formula  space group  theory  lightness (L*)
Ba3Sr20Mg3Sc4Pt6  Pmm2  ML-r²SCAN  79.8
AuNiZn2  P4/mmm  ML-r²SCAN  77.1
Ti2Pt  I4/mmm  ML-r²SCAN  83.2
BaHf4Se8  R-3m  ML-r2SCAN+rVV10  59.2
Sr3Ag2Ru3O4  Pnn2  ML-r²SCAN  71.1
YAg2Al9  I41/amd  ML-r²SCAN  89.6
BaSr2CaIr  P4/mmm  ML-r²SCAN  73.5
YAu6Ga2  C2/m  ML-r²SCAN  85.0
La6PdGa2  P-62m  ML-r²SCAN  83.8
La2In3Au2  C2/m  ML-r²SCAN  81.8
Zn3Ti4O12  Im-3  ML-r²SCAN  47.5
Zr3Ru4Al2  C2/m  ML-r²SCAN  77.5
ZrNb9SnC2  P-3  ML-r²SCAN  79.2
Ag3MgGe2  P-3m1  ML-r²SCAN  83.8
MnYAs  P21/c  ML-r²SCAN  70.5
Sc6As2P3Se  Pm  ML-r²SCAN  68.6
Sr4Ca3Ag2  P3m1  ML-r²SCAN  88.2
LaYSbTe  R3m  ML-r2SCAN+rVV10  62.7
Ti6TaN5  Cmmm  ML-r²SCAN  82.8
Al6CrSn  Pm-3  ML-r²SCAN  86.5
AlSbSe2  R-3m  ML-r2SCAN+rVV10  71.0
ordered Mg0.25Zn0.75Ag  Pmm2  ML-r²SCAN  86.4
BaFe6Zn6  Immm  ML-r²SCAN  80.2
Au2MgZr  P-31c  ML-r²SCAN  76.0
Y2MgAu3Ga4  P-4m2  ML-r²SCAN  76.7
Bi2ZnSn  Fm-3m  ML-r²SCAN  91.5
ScW5Ga4  P4/mmm  ML-r²SCAN  78.2
Hf2TaCu  P4/mmm  ML-r²SCAN  79.5
Cr5Sn4MoW5Au  Pm  ML-r²SCAN  78.8
Hf7Ti7Tc7Hg5Au6  P-421m  ML-r²SCAN  78.9
La3PtNCo  P21/m  ML-r2SCAN+rVV10  71.2
Pd6AuBi2  C2/m  ML-r²SCAN  80.3